Surrogate-model predictions

HfO2 (Pca21), Ca on Hf's site next to P on Hf's site
functional: estimated HSE06
binding energy (positive if they attract) (between neutral defects): 4.06 eV

ceria (cerium(IV) oxide) (Fm$\bar{3}$m), Sb$_{\mathrm{Ce}}$-N$_{\mathrm{i}}$
functional: ML-estimated HSE06
remark: shallow levels aren't counted
transition level above valence band (+3/+2): 1.57 eV

m-zirconium oxide, Se$_{\mathrm{O}}$-V$_{\mathrm{Zr}}$
functional: ML-estimated HSE06
binding energy (positive if they attract) (between neutral defects): 4.41 eV

cubic indium monophosphide (F$\bar{4}$3m), B$_{\mathrm{In}}$-W$_{\mathrm{In}}$
functional: ML-predicted HSE06
remark: shallow levels aren't counted
transition level above valence band (+2/+1): 0.71 eV

wurtzite gallium mononitride, C$_{\mathrm{Ga}}$-Ti$_{\mathrm{Ga}}$
functional: ML-estimated HSE06
binding energy (positive if they attract) (C_Ga(+1) + Ti_Ga(0) + e⁻ → C_Ga–Ti_Ga(0)): 0.64 eV

low quartz (silicon(IV) oxide), Lu$_{\mathrm{Si}}$-Lu$_{\mathrm{Si}}$
functional: ML-predicted HSE06
remark: shallow levels aren't counted
transition level above valence band (+1/0): 1.09 eV

rutile tin(IV) oxide (P4$_{2}$/mnm), Mo$_{\mathrm{Sn}}$-Na$_{\mathrm{i}}$
functional: ML-estimated HSE06
binding energy (positive if they attract) (Fermi level at the valence band's top): -0.63 eV

zinc-blende GaAs (F-43m), Hf on Ga's site next to interstitial Be
functional: surrogate HSE06
binding energy (positive if they attract) (Hf_Ga(+1) + Be_i(0) → Hf_Ga–Be_i(+1)): 0.38 eV

diamond (carbon), Mg$_{\mathrm{C}}$-Cu$_{\mathrm{i}}$
functional: ML-predicted HSE06
binding energy (positive if they attract) (between neutral defects): 4.75 eV

elemental silicon-I, Cr interstitial adjacent to a vanadium interstitial
functional: ML-estimated HSE06
binding energy (positive if they attract) (Cr_i(+1) + vanadium_i(+1) → Cr_i–vanadium_i(+2)): 0.33 eV

zinc-blende Si$_{0.5}$Ge$_{0.5}$, C-for-Si substitution adjacent to a vanadium-for-Ge substitution, ordered alloy
functional: surrogate HSE06
binding energy (positive if they attract) (between neutral defects): 0.34 eV

4H-carborundum (P6$_{3}$mc), Si-vacancy-assisted migration of Si-site vanadium, singly negative
functional: ML-HSE06
migration barrier: 4.81 eV

WC-type tantalum(III) nitride (P$\bar{6}$m2), N-vacancy-assisted migration of N-site Se
functional: estimated r2SCAN
migration barrier: 5.15 eV

beta-Ga2O3 (C2/m), S on O's site next to Te on O's site
functional: ML-HSE06
binding energy (positive if they attract) (S_O(+2) + Te_O(+2) → S_O–Te_O(+4)): 0.01 eV

cubic indium sesquioxide, B$_{\mathrm{In}}$-Cu$_{\mathrm{i}}$
functional: estimated HSE06
binding energy (positive if they attract) (B_In(0) + Cu_i(+2) → B_In–Cu_i(+2)): 1.15 eV

α-aluminium oxide, V$_{\mathrm{Al}}$-Fe$_{\mathrm{i}}$
functional: surrogate HSE06
remark: shallow levels aren't counted
transition level above valence band (0/-1): 2.11 eV

cubic boron monoarsenide (F$\bar{4}$3m), Si$_{\mathrm{B}}$-Cr$_{\mathrm{i}}$
functional: ML-estimated HSE06
remark: shallow levels aren't counted
transition level above valence band (+2/+1): 0.57 eV

monoclinic indium gallium zinc oxide (P2/m), Y$_{\mathrm{Zn}}$-V$_{\mathrm{Ga}}$, ordered alloy
functional: ML-HSE06
remark: shallow levels aren't counted
transition level below conduction band (+1/-1): 1.62 eV

α-quartz germanium oxide, Ca$_{\mathrm{Ge}}$-Y$_{\mathrm{Ge}}$
functional: ML-estimated HSE06
remark: shallow levels aren't counted
transition level above valence band (0/-1): 2.25 eV

cubic magnesium monoxide (Fm$\bar{3}$m), As$_{\mathrm{O}}$-V$_{\mathrm{O}}$
functional: estimated HSE06
remark: shallow levels aren't counted
transition level below conduction band (+3/+2): 5.19 eV

h-boron nitride, Mn$_{\mathrm{B}}$-V$_{\mathrm{N}}$
functional: estimated HSE06
binding energy (positive if they attract) (Mn_B(-1) + v_N(0) → Mn_B–v_N(-1)): 4.16 eV

diamond-cubic germanium (Fd$\bar{3}$m), interstitial Hf diffusion, singly positive
functional: estimated r2SCAN
migration barrier: 1.77 eV

zinc-blende ZnTe (F$\bar{4}$3m), interstitial Sb diffusion, singly positive
functional: ML-estimated r2SCAN
migration barrier: 0.62 eV